compound & space group & functional & α at 589 nm (direct transitions only) [per μm] \\
\hline
TlAg3Se2 & C2/m & ML-r2SCAN shifted to the HSE06 gap & 17.1 \\
N4H18B12 & No. 15 & ML-r2SCAN+rVV10 shifted to the HSE06 gap & 0.0 \\
LiLu(SO4)2 & P-3m1 & ML-r2SCAN shifted to the HSE06 gap & 0.0 \\
CaLa3Sn4O10 & No. 1 & ML-r2SCAN+U shifted to the HSE06 gap & 6.4 \\